# Approximate values from a learned model (not calculations)

When an InSb/In$_{0.9375}$Al$_{0.0625}$P heterostructure (substrate: GaAs(001)) is calculated with ML-HSE06+SOC (remark: this method failed a lab check), the hole barrier from the first layer into the second is 1.73 eV.
We ran an ML model of a learned potential on amorphous Ga38Ag18Se44 and found that its density is 4.83 g/cm³.
When CdBiO$_{2}$Cl in #62 is calculated with ML-r²SCAN (remark: without LO-TO splitting), the highest zone-center phonon frequency is 574 cm-1.
We ran ML-r²SCAN on AuYGe$_{2}$ in #225 and found that its bulk modulus is 90 GPa.
We ran ML-r2SCAN with HSE06 band edges on Zr5Te4 on AlN(000-1) (remark: this method failed a lab check) and found that its electron barrier is 2.11 eV.
We ran ML-r²SCAN on the (10$\bar{1}$4) FeMg$_{2}$SbO$_{6}$ surface in #146 and found that its surface energy is 1.48 J/m2.
We ran ML-r²SCAN on the IrSi/CdSe(10$\bar{1}$0) metal-semiconductor junction and found that its interface energy is 1.51 J/m².
We ran ML-HSE on Be$_{3}$Hf$_{6}$K$_{3}$N$_{11}$ in #2 and found that its estimated band gap is 2.59 eV.
We ran ML-r²SCAN on the (011) surface of Hf5TaAl2Si3 in Amm2 and found that its work function is 4.08 eV.
We ran ML-HSE on ZnLaF$_{5}$ in #15 and found that its estimated band gap is 7.62 eV.
When R$\bar{3}$m Sb(0001) on a F$\bar{4}$3m AlSb(100) substrate is calculated with ML-r2SCAN+rVV10 with HSE06 band edges (remark: this method failed a lab check), the electron barrier is 1.11 eV.
When Ca$_{7}$Si$_{3}$PdPb$_{14}$ in #6 is calculated with ML-r²SCAN, the shear modulus is 15.9 GPa.
We ran ML-r2SCAN+U+rVV10 on C2H14Sn2N2O10Cr2 in P1 and found that its hole mass is 12.6 m_e.
We ran ML-r²SCAN on Au$_{13}$Ir$_{4}$Ga$_{4}$Y$_{7}$ in #194 and found that its plasma frequency is 2.59 eV.
We ran ML-r2SCAN+U on In$_{2}$O$_{3}$F in #74 and found that its mean electron effective mass is 0.54 m_e.
We ran ML-r²SCAN on the (11$\bar{2}$0) Pt$_{4}$Sr$_{2}$Si$_{2}$Sb surface in #186 and found that its work function is 3.79 eV.
We ran ML-r²SCAN on Zr$_{5}$ThC$_{5}$N in #11 and found that its estimated band gap is 0.00 eV.
We ran ML-r²SCAN on TbK$_{2}$RbP$_{2}$O$_{8}$ in #164 and found that its electronic permittivity is 2.64.
We ran ML-r²SCAN on amorphous Ni–Ti–Mo (55 at.% Ni, 28 at.% Ti and 17 at.% Mo) (remark: a learned potential made the glass; the modulus is about 15% above a fully relaxed glass's) and found that its Young's modulus is 131 GPa.
We ran ML-r²SCAN on amorphous Ca–Si (49 at.% Ca and 51 at.% Si) (remark: a learned potential made the glass) and found that its density is 2.63 g/cm³.
We ran ML-r²SCAN on ZrLiCsSe$_{3}$ in #11 and found that its hole mass is 0.98 m_e.
When the (104) surface of Be13C5N2 in I-4m2 is calculated with ML-r²SCAN, the surface energy is 1.62 J/m2.
We ran ML-r2SCAN with HSE06 band edges on a N$_{O}$ center in ErKO$_{2}$ in #166 (remark: further charges may be stable; 4f levels left out) and found that its transition level above valence band (0/-1) is 2.52 eV.
We ran ML-r2SCAN+rVV10 on the B-terminated aluminium diboride-structured TiB$_{2}$(0001)–Ag(111) interface (remark: this method failed a lab check) and found that its work of separation is 2.82 J/m².
When Fd$\bar{3}$m YNi$_{2}$(111) on a R$\bar{3}$ CaSnO$_{3}$(10$\bar{1}$4) substrate is calculated with ML-r2SCAN+rVV10 with HSE06 band edges (remark: this method failed a lab check), the electron barrier is 0.23 eV.
When the SrO-terminated cubic perovskite-structured SrTiO$_{3}$(001)–Ag(111) interface is calculated with ML-r2SCAN+rVV10 with HSE06 band edges, the electron barrier is 1.64 eV.
When G-phase Ni$_{16}$Ta$_{6}$Si$_{7}$ is calculated with ML-r²SCAN, the mean linear thermal expansion at 300 K is 8.1 ppm/K.
We ran an ML model of a dielectric-dependent hybrid+SOC on a Ba$_{0.5}$Pb$_{0.5}$SnO$_{3}$/AgNbO$_{3}$ heterostructure (substrate: PrScO$_{3}$(001)) (remark: this method failed a lab check) and found that its hole barrier from the first layer into the second is -0.68 eV.
When Ta$_{12}$Si$_{9}$Ni$_{3}$C in #63 is calculated with ML-r²SCAN, the phonon-limited resistivity at 300 K is 71 μΩ cm.
When AlCo$_{2}$LaO$_{5}$ in #143 is calculated with ML-r2SCAN+U (remark: without LO-TO splitting), the highest zone-center phonon frequency is 790 cm-1.
We ran ML-HSE06+SOC on an In$_{0.8125}$Ga$_{0.1875}$As$_{0.0625}$P$_{0.9375}$/In$_{0.5}$Ga$_{0.5}$P heterostructure (substrate: InP(001)) (remark: this method failed a lab check) and found that its hole barrier from the first layer into the second is -0.10 eV.
When single-layer InSe/Zr(0001) is calculated with ML-r2SCAN+rVV10, the unrelaxed work of separation is 4.92 J/m².